Estimates, from a fitted model

compound | ML-estimated average volume per atom [Å³ per atom]
F₁₂PV₃ (P-1, no. 2): 13.4
Bi₃I₁₃Li₄S₃₆: 29
LiMgO₈S₂: 11.4
TaSiRh₀.₄Ir₀.₆: 14.6
C₉S₁₃Ta: 22
SrBeF4: 12.6
H₂HoNaO₉S₂: 11.8
Dy4PdZn: 25
C₂F₉Pr₅: 15.7
AlInY₃: 27
Al₂Ge₃Na₂O₁₀: 11.0
InKSe₄Ti: 29
Cs2KCr0.85Co0.15F6: 18.2
KMg4V3O12: 12.2
CrSbTe₃: 28
TlSi4PSe2I10F6: 32
Cu₀.₉₇Zn₀.₀₃InTe₂: 29
BeO₅SrY₂: 12.3
HfOSi: 13.4
CdCsO₃Y: 17.5
Ho₆O₂₉Si₈Zn₄: 11.9
FeH₄I₄N: 23
Br₄F₂H₁₄I₅O₂ (P2₁, no. 4): 19.4
Co₀.₉₉Bi₀.₀₁O (Fm-3m, no. 225): 9.6
C₆CuLi₂MnN₆: 15.6
Cs₃Se₄V: 39
Cs₂Pt₃Se₆Sn: 29
CeBa8O6F4: 22
Li2OsCl4O2: 19.1
Ga0.3Au0.7Cl3 (P321): 28
Ag3BrN2O6: 14.9
Ca3Pr2Ge4O13: 13.5